README: all listed values are machine-learned estimates of what the stated method would give and should not be cited as calculations or measurements. Some random noise has been added.

The ML-r2SCAN functional places the dopant segregation energy (positive if the dopant prefers the semiconductor interior to every interface site) for the amorphous Nb0.9Ti0.1O2.45/SiGe(100) heterointerface hosting an extra Ru atom between lattice sites (remark: an idealized interface; a learned potential made the glass) at 0.5 eV.
Checked the ML-r2SCAN segregation energy for the C interstitial at the buried interface of Hf-covered Si(110) (remark: an idealized interface) and got -3.7 eV.
ML-r2SCAN puts the segregation energy per atom (most stable interface position minus a position inside the semiconductor) for the Zn/SiGe(100) heterointerface hosting a single Na interstitial (remark: an idealized interface) at -2.2 eV.
The ML-r2SCAN value of the segregation energy (best interface site versus semiconductor bulk, negative values favour pile-up) for the F interstitial located at the Si(110)/Ti3Rh5 boundary (remark: an idealized interface) is -1.7 eV.
We consider the GdSi/SiGe(110) interface with Li at an interstitial site (remark: an idealized interface), for which the ML-r2SCAN energy of segregation (dopant at the optimal interface site minus dopant in the semiconductor) is about 0.2 eV.
We report the ML-r2SCAN minimum segregation energy (interface minus semiconductor interior, at the most favourable site) for an interface between ScCo and Si(110) containing P on the Si sublattice (remark: an idealized interface) as -2.0 eV.
